Output of a DFT surrogate (not first-principles results):

amorphous Si63Zn26Mg6Ga5 oxide
functional: ML-r2SCAN+rVV10
remark: a learned potential made the glass
mass density (ρ): 3.02 g/cm³

CaGeSe2 in Pm
functional: ML-r2SCAN+rVV10
remark: without LO-TO splitting
maximum zone-center phonon frequency (no LO-TO splitting): 232 cm^-1

bismuth (Bi) in R-3m, dilute Ti impurity
functional: ML-r2SCAN+rVV10
heat of solution with respect to the pure elemental solute: 1.36 eV

Na$_{4}$Ge$_{2}$S$_{5}$ (001) in P-1, from the bulk band edges
functional: ML-HSE06 hybrid DFT
valence band maximum below the vacuum level: 5.30 eV